Machine-learning estimates, not calculations

zinc-blende ZnS, N_S-Si_Zn pair; ML-predicted HSE06 (remark: shallow levels aren't counted); transition level above valence band (+1/-1): 2.91 eV
monoclinic HfO2 in P21/c, Cd substituting for Hf as a nearest neighbour of Al on the Hf sublattice; surrogate HSE06 (remark: shallow levels aren't counted); energy of the -1/-3 transition above the valence band top: 1.78 eV
rutile SnO2, C at an O site paired with Ta replacing a Sn atom; estimated HSE06 (remark: shallow levels aren't counted); ε(+7/+5) − E_V: 0.85 eV
hexagonal La2O3, one Sr atom in place of a host La atom with the Cr interstitial as its nearest neighbour; ML-predicted HSE06 (remark: shallow levels aren't counted); transition level above valence band (0/-1): 3.87 eV
zinc-blende GaP, I on P's site next to N on P's site; ML-HSE06 (remark: shallow levels aren't counted); transition level above valence band (+2/0): 1.82 eV
hexagonal GaN, N at an interstitial site directly beside substitutional Ca on the Ga site; ML-predicted HSE06 (remark: shallow levels aren't counted); energy of the 0/-1 transition above the valence band top: 2.48 eV
zinc-blende CdTe in F-43m, phosphorus replacing a tellurium atom paired with a Mn_i interstitial; estimated HSE06 (remark: shallow levels aren't counted); +1/0 thermodynamic level (from VBM): 0.7 eV
C in Fd-3m, Sn on C's site next to interstitial vanadium (V, which isn't a vacancy); ML-estimated HSE06 hybrid DFT (remark: shallow levels aren't counted); (0/-1) defect level above the top of the valence band: 4.37 eV
bixbyite Y2O3, interstitial Ni beside Sr on the Y site; ML-HSE06 (remark: shallow levels aren't counted); transition level above valence band (+2/+1): 0.95 eV
orthorhombic Si2N2O, single H interstitial next to Re on the Si sublattice; estimated HSE06 (remark: shallow levels aren't counted); ε(-1/-2) above the valence band maximum: 5.54 eV
cubic In2O3, one N atom in place of a host O atom immediately neighbouring one S atom in place of a host O atom; estimated HSE06 (remark: shallow levels aren't counted); ε(+3/+1) referenced to the valence band edge: 1.49 eV
α-quartz SiO2 in P3221, Be_Si substitution paired with P at a Si site; ML-predicted HSE06 (remark: shallow levels aren't counted); +1/0 level, VBM-referenced: 1.08 eV
rutile TiO2 in P42/mnm, first-neighbour pair formed by the H interstitial and the Ag_Ti substitutional defect; ML-predicted HSE06 (remark: shallow levels aren't counted); (0/-2) level measured from the valence band maximum: 1.08 eV
h-BN, nearest-neighbor pair of interstitial lithium and silicon replacing a boron atom; ML-predicted HSE06 (remark: shallow levels aren't counted); +2/+1 thermodynamic level (from VBM): 2.31 eV
monoclinic ZrO2, complex of substitutional Y on the Zr site and the O interstitial at nearest-neighbour separation; ML-HSE06 (remark: shallow levels aren't counted); ε(+1/-1) − E_V: 1.24 eV
α-Al2O3, Cd on Al's site next to Li on Al's site; ML-estimated HSE06 (remark: shallow levels aren't counted); transition level for +1/0 relative to the VBM: 0.65 eV